Estimates, from a fitted model

Each compound, then its ML-estimated band gap [eV]
EuTl2GeSe4 | 1.6
CsGdSc6CdSe12 | 1.4
Ni2TaBiO6 | 2.4
Zn1.9Co0.1SiO4 | 4.9
Eu3K2Ge2Se4S4 | 2.0
Sc2Se3 | 1.5
Pb0.89Sn0.11Se | 0.10
Ag3Sb0.1As0.9S3 | 2.0
LaMnVO5 | 2.0
GdCoO3 | 1.3
Lu0.89Ho0.11VO4 | 3.7
Te0.5WSe1.5 | 1.4
P-43m NbAg3Se4 | 2.1
orthorhombic Eu3Gd4S9 (Pnma) | 1.7
rhombohedral CdP4Ga4S (R3m) | 2.2
Al0.05In0.95Sb | 0.31
Eu2Lu2W3O15 | 3.9
CuAl0.24Ga0.76Te2 | 1.4
Sr2LaReO6 | 0.79
orthorhombic KMgSmTe3 (Cmcm) | 2.0
PtN4S2F2 | 2.4
Li6LaTmS2O4 | 4.5
PbTe0.55Se0.105Cl0.245S0.1 | 0.66
Ba2STe | 3.3
BaHgSnSe4 | 2.2
Rb2Cd3O4 | 2.4
tetragonal PbMo0.71W0.29O4 (I41/a) | 3.5
K1.9Rb0.1PdBr6 | 1.6
Ba5O0.15S0.85Se4 | 3.2
BeAg2GeTe4 | 1.0
Na2CdGeS4 | 2.9
TaHgO3 | 2.9